Learned estimates of DFT results for real and hypothetical materials (not first-principles results)

Calculations on Zn2NiTi3O9 [P-3] with ML-r2SCAN yield a hole polaron mass of 7.2 m_e.
Calculations on ZnInGaTeS3 [P1] (at 300 kelvin) with ML-r²SCAN+rVV10 yield a median speed (heat carriers) of 2.15 km/s.